Approximate values from a learned model for real and hypothetical materials (not first-principles results):

Calculations on the PtPb4/SiGe(001) interface with ML-r2SCAN yield an interfacial energy of 0.59 J/m².

With ML-r2SCAN, we obtain for the Ti3Pd5/zinc oxide (000-1) interface an interfacial energy of -1.65 J/m².

Calculations on the diruthenium phosphide/gallium nitride (000-1) interface with ML-r2SCAN yield an interfacial energy of 1.76 J/m².

With ML-r2SCAN, we obtain for the scandium phosphide/indium phosphide (001) interface an interfacial energy of 0.69 J/m².

With ML-r2SCAN, we obtain for the PtSn2/aluminum arsenide (001) interface an interfacial energy of 0.79 J/m².

With ML-r2SCAN, we obtain for the cobalt aluminide/H-terminated diamond(111) interface an interfacial energy of 1.07 J/m².

With ML-r2SCAN, we obtain for the Zr3Ga2/6H-SiC(0001) interface an interfacial energy of 1.40 J/m².

Calculations on AuGa2 on CdTe(001) with ML-r2SCAN yield an interfacial energy of 0.53 J/m².